Predictions of a model fitted to DFT for known or invented materials:

| crystal | space group | system | method | remark | result |
|---|---|---|---|---|---|
| Nd2CdP2S6 | #15 | - | ML-r2SCAN+rVV10 | - | effective mass of electrons 0.93 m_0 |
| HfPd6Sn | #123 | V_Sn^{×} defect, Sn-rich | ML-r2SCAN meta-GGA | - | ΔE_f 2.77 eV |
| Ca2CdAs2(1 1 0) surface | #139 | from the bulk band edges | ML-r2SCAN meta-GGA | - | valence band maximum below the vacuum level 3.76 eV |
| Ag2HgSnS4 | #7 | - | ML-r2SCAN+rVV10 | - | bulk elastic modulus 57 GPa |
| Sc2CuSi | #26 | - | ML-r2SCAN meta-GGA | - | estimated E_gap 0.00 eV |
| Mg2PdGa8 | #123 | - | ML-r2SCAN meta-GGA | - | Drude plasma energy ħΩ_p 7.38 eV |
| NaLiCaHfH8 | I-4 | - | ML-r2SCAN meta-GGA | without LO-TO splitting | maximum zone-center phonon frequency (no LO-TO splitting) 1619 1/cm |
| antimony | #141 | dilute Ge solute | ML-r2SCAN meta-GGA | - | solution enthalpy referenced to the pure solute element 0.23 eV |
| AcSn3(1 1 0) surface | #221 | - | ML-r2SCAN meta-GGA | - | work function φ 3.73 eV |
| IrZr on amorphous Al2O3 | - | - | ML-r2SCAN meta-GGA | a learned potential made the glass; this method failed a lab check | WF_eff 3.75 eV |
| zinc | #225 | dilute O solute | ML-r2SCAN meta-GGA | - | solution enthalpy referenced to the pure solute element -0.74 eV |
| SiSO4 | #62 | - | ML-r2SCAN+rVV10 | - | bulk elastic modulus 32.6 GPa |
| Mn2Pt3 | Immm | (013) surface | ML-r2SCAN meta-GGA | - | DFT-r2SCAN adsorption energy of atomic hydrogen -0.58 eV |
| ScInO3 | #185 | - | ML-r2SCAN, quasi-harmonic to first order | - | direction-averaged linear expansion coefficient α_L(300 K) computed with the r2SCAN functional 8.6 ppm/K |
| ErVO3 | Pnma | - | ML-r2SCAN+U | - | bulk elastic modulus 204 GPa |
| ScGa2 on In2AsP(110) | - | - | ML-r2SCAN meta-GGA | - | interfacial energy γ 0.29 J/m2 |